| Compound | Theory | Remark | Result |
|---|---|---|---|
| rhombohedral Ga2O3(10-11) with a cubic BaZrO3(110) overlayer, coincidence cell 2 | ML-r2SCAN+rVV10 with HSE06 band edges | - | valence band discontinuity ΔE_v (positive if higher in BaZrO3) 0.65 eV |
| hexagonal CdS(11-20) with an orthorhombic Gd3NbO7(100) overlayer | ML-r2SCAN+rVV10 with HSE06 band edges | 4f levels left out | valence band discontinuity ΔE_v (positive if higher in Gd3NbO7) -1.21 eV |
| rhombohedral Al2O3(01-12) with a tetragonal Ba2SnO4(001) overlayer | ML-r2SCAN+rVV10 with HSE06 band edges | - | valence band discontinuity ΔE_v (positive if higher in Ba2SnO4) 0.08 eV |
| rhombohedral MgCN2(11-20) with a monoclinic Ba2ZnO3(001) overlayer | ML-r2SCAN+rVV10 with HSE06 band edges | - | valence band discontinuity ΔE_v (positive if higher in Ba2ZnO3) -0.27 eV |